Estimated by a model fitted to DFT

crystal, symmetry, system, functional, remark, result
"Hf0.5Zr0.5O2 in hafnia's polar orthorhombic form, with Hf and Zr in alternate (001) planes", -, Y_Zr substitution paired with interstitial Cr, estimated HSE06, shallow levels aren't counted, position of the -2/-3 level above the VBM 5.34 eV
monoclinic ZrO2, P21/c, interstitial Be as a nearest neighbour of Ti on the Zr sublattice, surrogate HSE06, -, binding energy (positive if they attract) (Ti_Zr(+1) + Be_i(+2) → Ti_Zr–Be_i(+3)) 0.15 eV
α-Al2O3, -, nearest-neighbour configuration of Sr occupying one Al site and the H interstitial, surrogate HSE06, -, binding energy (positive if they attract) (Sr_Al(-1) + H_i(+1) → Sr_Al–H_i(0)) 0.97 eV
wurtzite BeO, -, single O vacancy directly beside Y at a site normally held by Be, ML-estimated HSE06, shallow levels aren't counted, ε(0/-1) measured down from the conduction band edge 2.66 eV
ZnS, F-43m, "W migration by the interstitial mechanism, zinc-blende, charge +1", ML-estimated r2SCAN, -, migration enthalpy 1.04 eV
diamond (C), -, Ba on C's site next to interstitial Ni, ML-estimated HSE06, -, fixed-charge binding energy (q = +2) 2.23 eV
zircon-type HfSiO4, -, substitutional Sn on the Si site directly beside W at a site normally held by Hf, estimated HSE06, -, binding energy (positive if they attract) (Sn_Si(-2) + W_Hf(-2) → Sn_Si–W_Hf(-4)) -0.23 eV
hexagonal La2O3, -, Mo on La's site next to Te on O's site, ML-estimated HSE06, shallow levels aren't counted, ε(-2/-3) above the valence band maximum 4.96 eV